Within ML-HSE06+SOC, InAs0.125P0.875/In0.0625Ga0.9375P on AlP(110) (remark: this method failed a lab check) is found to have an electron barrier from InAs0.125P0.875 into In0.0625Ga0.9375P of 0.7 eV. Within ML-HSE06+SOC, the GaSb0.6875As0.3125/Ga0.125Al0.875As heterojunction grown on GaAs(001) (remark: this method failed a lab check) is found to have an electron barrier from GaAs0.3125Sb0.6875 into Al0.875Ga0.125As of -0.1 eV. Within ML-HSE06+SOC, the ZnS/ZnS0.375Se0.3125Te0.3125 heterojunction grown on GaAs(001) (remark: this method failed a lab check) is found to have an electron barrier from ZnS into ZnS0.375Se0.3125Te0.3125 of 0.0 eV. the Ga0.8125Al0.1875Sb/Al0.75Ga0.25As0.0625Sb0.9375 heterojunction grown on GaSb(001) was studied in ML-HSE06+SOC (remark: this method failed a lab check), where its electron barrier from Al0.1875Ga0.8125Sb into Al0.75Ga0.25As0.0625Sb0.9375 equals 0.3 eV. the CdTe/Mg0.6875Cd0.3125Te heterojunction grown on CdTe(110) was studied in ML-HSE06+SOC (remark: this method failed a lab check), where its electron barrier from CdTe into Cd0.3125Mg0.6875Te equals 0.6 eV. Within ML-HSE06+SOC, ZnSe0.25Te0.75/In0.1875Ga0.8125Sb on InP(001) (remark: this method failed a lab check) is found to have an electron barrier from ZnSe0.25Te0.75 into In0.1875Ga0.8125Sb of -0.3 eV. Within ML-HSE06+SOC, InAs0.1875P0.8125/AlAs on InP(001) (remark: this method failed a lab check) is found to have an electron barrier from InAs0.1875P0.8125 into AlAs of 0.4 eV. the Ga0.625Al0.375P/Ga0.75Al0.25P heterojunction grown on GaAs0.5625P0.4375(001) was studied in ML-HSE06+SOC (remark: this method failed a lab check), where its electron barrier from Al0.375Ga0.625P into Al0.25Ga0.75P equals 0.1 eV. the AlP0.625As0.375/Al0.9375In0.0625P heterojunction grown on GaAs(001) was studied in ML-HSE06+SOC (remark: this method failed a lab check), where its electron barrier from AlAs0.375P0.625 into In0.0625Al0.9375P equals -0.1 eV. the InSb/Mg0.5625Cd0.4375S heterojunction grown on InP(001) was studied in ML-HSE06+SOC (remark: this method failed a lab check), where its electron barrier from InSb into Cd0.4375Mg0.5625S equals 0.2 eV. Within ML-HSE06+SOC, InAs/Hg0.625Cd0.375S0.8125Te0.1875 on GaSb(001) (remark: this method failed a lab check) is found to have an electron barrier from InAs into Hg0.625Cd0.375S0.8125Te0.1875 of -0.1 eV. the In0.125Al0.3125Ga0.5625As/Ge0.3125Si0.6875 heterojunction grown on GaAs(001) was studied in ML-HSE06+SOC (remark: this method failed a lab check), where its electron barrier from In0.125Al0.3125Ga0.5625As into Si0.6875Ge0.3125 equals -0.5 eV.